Surrogate-model predictions

ML-estimated r2SCAN+rVV10 predicts that the P4/mmm CoPt(101)/Cmcm BaPdS<sub>2</sub>(110) interface (remark: this method failed a lab check: work of separation) has a work of separation of 1.44 J/m².

ML-estimated r2SCAN+rVV10 predicts that the P6<sub>3</sub>/mmc osmium(0001)/R-3m strontium orthovanadate (0001) interface (remark: this method failed a lab check: work of separation) has a work of separation of 0.92 J/m².

ML-estimated r2SCAN+rVV10 gives the P6<sub>3</sub>/mmc zinc(0001)/Pm-3n tungsten(110) interface a work of separation of 3.59 J/m².

ML-estimated r2SCAN+rVV10 gives the P6<sub>3</sub>/mmc dihafnium sulfide (0001)/R-3m RbTmS<sub>2</sub>(10-14) interface (remark: this method failed a lab check: work of separation) a work of separation of 1.91 J/m².

ML-estimated r2SCAN+rVV10 predicts that the Fd-3m carbon(110)/Fm-3m lithium chloride (100) interface has a work of separation of 0.34 J/m².

ML-estimated r2SCAN+rVV10 gives the P6<sub>3</sub>/mmc copper(II) sulfide (0001)/I4/mcm dicobalt boride (101) interface a work of separation of 2.48 J/m².

ML-estimated r2SCAN+rVV10 predicts that the I4/m Ti<sub>5</sub>Se<sub>4</sub>(100)/P4<sub>1</sub>32 Ta<sub>3</sub>Al<sub>2</sub>C(100) interface has a work of separation of 1.85 J/m².

ML-estimated r2SCAN+rVV10 gives the Pnma YCuS<sub>2</sub>(100)/P2<sub>1</sub>/c TlAsS<sub>2</sub>(001) interface a work of separation of 0.44 J/m².

ML-estimated r2SCAN+rVV10 gives P63/mmc WB2(10-12) on Fm-3m MgO(100) (remark: this method failed a lab check: work of separation) a work of separation of 1.51 J/m².

ML-estimated r2SCAN+rVV10 predicts that the P6<sub>3</sub>/mmc strontium(10-11)/I4/mcm Ta<sub>2</sub>Ni(110) interface has a work of separation of 2.29 J/m².

ML-estimated r2SCAN+rVV10 predicts that the P-3m1 titanium ditelluride (0001)/R-3m PtTe(0001) interface has a work of separation of 0.5 J/m².